These calculated values have been blurred a little, so none is exact

Q: What does approximate DFT-HSE06 give for an Y-for-Hf substitution neighboring a Si-on-Hf antisite in zircon-type hafnium silicate?
A: The binding energy of the complex (Si_Hf²⁻ + Y_Hf¹⁻ → (Si_Hf–Y_Hf)³⁻, isolated defects minus complex) is -0.45 eV.

Task: estimate the approximate DFT-HSE06 result for a Zn-for-Al substitution neighboring a Ca-for-Al substitution in aluminum nitride (AlN).
Answer: binding energy of the complex (neutral defects, isolated defects minus complex) -0.08 eV

Q: What does approximate DFT-HSE06 give for a Ti-for-Si substitution neighboring a Cl-for-C substitution in 4H-silicon carbide in P6_3mc?
A: The binding energy of the complex (neutral defects, isolated defects minus complex) is 0.91 eV.

Task: estimate the approximate DFT-HSE06 result for N on O's site next to N on O's site in theta-Al2O3 in C2/m.
Answer: ε(2+/3+) − Ev 0.38 eV